Learned estimates of DFT results for real and hypothetical materials.

compound  symmetry  system  theory  result
Cl5Pb2Tl  P21/c  -  ML-r2SCAN+rVV10  CBM effective mass 0.97 m_0
SrGa3  P63/mmc  (10-10) surface  ML-r2SCAN  work function Φ 2.66 eV
Ge2O8SnZn  C2/c  -  ML-r2SCAN  shear elastic modulus 78 GPa
Bi(0001) on YAlO3(001) (orthorhombic perovskite structure)  -  -  ML-r2SCAN+rVV10 with HSE06 band edges  ΦBn 3.82 eV